ML-r2SCAN meta-GGA gives Ni5Fe2Ta in I4/mmm an interband imaginary permittivity ε″ at 1.25 eV of 39.7.
ML-r2SCAN meta-GGA gives Au4Ni2Ga3In3 in P-3m1 a daylight transmission at 10 nm thickness of 21.9 %.
ML-r2SCAN meta-GGA gives AlMn3 in P6_3/mmc a ferromagnetic stabilization energy relative to the lowest competing magnetic order of -106 meV per magnetic atom.
ML-r2SCAN meta-GGA predicts that Hg2CuBS4 in Pmn2_1 has a maximum k_t² of 1.22 %.
ML-r2SCAN+rVV10 gives NbNa3Te2S2 in Fmm2 a mh* along c of 1.08 mₑ.
ML-r2SCAN meta-GGA predicts that Ti3CuSn2SeS9 in P-3 has a maximum on-site magnetic moment of 0.221 μ_B.
ML-r2SCAN with HSE06 band edges gives interstitial W in Zn2BeWN4 in I-4 (remark: further charges may be stable) a donor ionization energy (0/+1) of 0.90 eV.
ML-r2SCAN meta-GGA gives Mn2Sc6O in Fm-3m a perceptual lightness L* of 74.6.
ML-r2SCAN meta-GGA predicts that Ni7Ti7Sc11Ge13 in P6_3mc has a density of states at the Fermi energy of 0.402 per eV per atom.
ML-r2SCAN+U shifted to the HSE06 gap gives UAgTlCl5 in C2/c an ideal solar cell efficiency for a 0.5 μm thick absorber with direct absorption only of 5.0 %.
ML-HSE06+SOC gives In0.25Ga0.75As/In0.3125Al0.6875As0.5Sb0.5 on In0.375Al0.625P(001) a predicted energy gap of In0.25Ga0.75As of 0.95 eV.
ML-r2SCAN+rVV10 gives ZnTe(110) covered by Fe4N(110) a shortest interfacial contact distance of 2.49 Å.
ML-r2SCAN meta-GGA predicts that SnCuNb2 in P4/mmm has a mean interband ε″ (800–2500 nm) of 32.3.
ML-r2SCAN meta-GGA predicts that the point defect V_Pd^0 in Zn2Pd3La3 in Cmcm has a net magnetic moment of the vacancy supercell relative to the pristine supercell of 0.001 μ_B.
ML-r2SCAN, against HSE06's band edges gives the point defect Ag_Ca in Ca3SiO in Pnma a depth of the defect's deepest level from the nearer band edge of 0.135 eV.
ML-r2SCAN+rVV10 gives InScLa4Te2Br3 in P2/c a density of 5.65 g/cm³.